Calculated results with some random noise added

hexagonal gallium nitride, Ga_i-Mg_Ga pair; approximate HSE06 (remark: Mg_Ga–Ga_i(+2) has rearranged away from the named sites); binding energy (positive if they attract) (Fermi level at the valence band's top) 3.81 eV
α-aluminum oxide in R-3c, Zr_Al-C_O pair; approximate HSE06 (remark: C_O–Zr_Al(-2) is lower with its parts further apart; C_O–Zr_Al(-2) has rearranged away from the named sites; the host may rearrange around C_O–Zr_Al(-2)); transition level above valence band (-1/-2) 7.66 eV